Machine-learning estimates, not calculations

Calculations on Co(110) (Fm-3m) on Cr5B3(112) (I4/mcm) with ML-estimated r²SCAN+rVV10 yield a work of separation of 4.42 J m⁻².
Calculations on P6422 TaSi2(0001) on Fm-3m Au(110) with ML-estimated r²SCAN+rVV10 yield a work of separation of 3.02 J m⁻².
With ML-estimated r²SCAN+rVV10, we obtain for V3Si(100) (Pm-3n) on CoPt(101) (P4/mmm) a work of separation of 4.64 J m⁻².
Calculations on Y(0001) on LaB6(111) (calcium hexaboride structure) with ML-estimated r²SCAN+rVV10 (remark: this method has passed no lab check, and failed one on pairs that react) yield a work of separation of 2.31 J m⁻².
Calculations on P63/mmc Co(0001) on C2/m In2Ge2O7(110) with ML-estimated r²SCAN+rVV10 (remark: this method failed a lab check: work of separation) yield a work of separation of 1.58 J m⁻².
Calculations on IrGe4(0001) (P3121) on Ni3N(0001) (P6322) with ML-estimated r²SCAN+rVV10 yield a work of separation of 3.51 J m⁻².
Calculations on ThNi2(10-11) (P6/mmm) on RbCl(110) (Fm-3m) with ML-estimated r²SCAN+rVV10 (remark: this method failed a lab check: work of separation) yield a work of separation of 0.48 J m⁻².
With ML-estimated r²SCAN+rVV10, we obtain for W2C(010) (Pbcn) on LiPb(11-20) (R-3m) a work of separation of 2.52 J m⁻².